| Formula | Space group | Method | D(E_F) [per eV per atom] |
|---|---|---|---|
| Ga13Al3 | Amm2 | ML-r2SCAN | 0.357 |
| monoclinic Ag13Al5 | No. 6 | ML-r²SCAN+rVV10 | 0.249 |
| trigonal CsSc9Ir8Pt4Al5Te2 | No. 156 | ML-r2SCAN | 0.327 |
| monoclinic Ho2Mo2P3 | No. 12 | ML-r2SCAN | 0.361 |